Estimated by a model fitted to DFT

According to ML-estimated r2SCAN+rVV10, a film of tetragonal Ta<sub>4</sub>N<sub>5</sub>(100) on tetragonal Nb<sub>4</sub>O<sub>5</sub>(101) has an ideal work of separation (W<sub>sep</sub>) of 2.97 J/m2.
According to ML-estimated r2SCAN+rVV10, a film of orthorhombic Sr<sub>3</sub>P<sub>4</sub>(100) on cubic calcium selenide (100) has an ideal work of separation (W<sub>sep</sub>) of 0.83 J/m2.
At the ML-estimated r2SCAN+rVV10 level, a film of cubic tantalum(100) on orthorhombic bismuth niobate (110) (remark: this method failed a lab check: work of separation) shows an ideal work of separation (W<sub>sep</sub>) of 3.27 J/m2.
According to ML-estimated r2SCAN+rVV10, La(001) on Ta-ended TaN(10−11) (tungsten carbide structure) (remark: this method has passed no lab check, and failed one on pairs that react) has a separation work of 2.77 J/m2.
According to ML-estimated r2SCAN+rVV10, a film of tetragonal Ba<sub>2</sub>HfS<sub>4</sub>(110) on orthorhombic strontium hydride (011) has an ideal work of separation (W<sub>sep</sub>) of 0.97 J/m2.
According to ML-estimated r2SCAN+rVV10, a film of cubic hafnium carbide (100) on tetragonal Cu<sub>2</sub>ZnSiTe<sub>4</sub>(001) (remark: this method failed a lab check: work of separation) has an ideal work of separation (W<sub>sep</sub>) of 1.02 J/m2.
At the ML-estimated r2SCAN+rVV10 level, a film of cubic vanadium(110) on orthorhombic Pd<sub>7</sub>Se<sub>4</sub>(010) shows an ideal work of separation (W<sub>sep</sub>) of 3.94 J/m2.
At the ML-estimated r2SCAN+rVV10 level, a film of cubic tantalum(110) on orthorhombic yttrium monosilicide (001) shows an ideal work of separation (W<sub>sep</sub>) of 3.02 J/m2.